Output of a DFT surrogate for real and hypothetical materials (not simulated directly):

With ML-r2SCAN, we obtain for Si4B3O11N(20-21) in P-6, No. 174 an E_surf of 1.29 J/m2. With ML-HSE06, we obtain for a neutral Te vacancy (VTe) in AlGaHg2Te13 in Cc, No. 9 (μ_Te at the Te-rich limit) a defect formation enthalpy ΔH_f of 0.79 eV. With ML-r2SCAN, we obtain for Ce2Al7 in Imma, No. 74 a plasma energy ħω_p (r2SCAN) of 2.60 eV. With ML-HSE06 + spin-orbit coupling, we obtain for Al0.625Ga0.375P0.375Sb0.625/In0.9375Al0.0625As0.1875P0.8125, (001) orientation, at the in-plane lattice constant of InP (remark: this method failed a lab check) a barrier height for electrons going from Al0.625Ga0.375P0.375Sb0.625 to In0.9375Al0.0625As0.1875P0.8125 of -0.58 eV. With ML-r2SCAN, we obtain for the (01-1) surface of SbHfO4 in P-1 an ionisation energy of 6.39 eV. With ML-r2SCAN, we obtain for a pair of In_Mg and Mg_In antisite defects in Mg3In in P63/mmc, No. 194 (charge: 0) an E_f (close antisite pair) of 0.43 eV. With ML-r2SCAN+rVV10, we obtain for Pnma NiGe(001) on Pnma Sn2S3(001) (remark: this method failed a lab check) a W_sep of 0.77 J/m2. With ML-PBEsol, we obtain for Lu2Si4Os5C(315) in F222, No. 22 an E_vac − E_F of 4.52 eV. With ML-r2SCAN+rVV10, we obtain for Ba2FeGe in P4mm, No. 99 a bulk elastic modulus of 17.7 GPa. Calculations on LiFe2S3 in Cmcm, No. 63 with ML-r2SCAN+rVV10 yield a CBM effective mass of 3.7 m_0. Calculations on two-layer AgCSO3F3 with ML-r2SCAN+rVV10 (remark: this method failed a lab check) yield a work of separation W_sep of 0.147 J/m2. Calculations on a F atom occupying an O lattice site (FO) in AlSbO4 (aluminum antimonate) in P-1, No. 2 with ML-HSE06 (remark: further charges may be stable) yield a (0/−) thermodynamic transition level above the valence band edge of 3.72 eV.